Crystal & Space group & Functional & Formation enthalpy [eV/atom] \\
\hline
ZrPdSi & P2$_{1}$/c & ML-r2SCAN & -1.0 \\
LiCuZrS$_{3}$ & Pnma & ML-r2SCAN & -1.4 \\
RbNa2TlF6 & R3 & ML-r2SCAN & -2.6 \\
Mg38TeSe31O6 & P-6 & ML-r2SCAN & -1.6 \\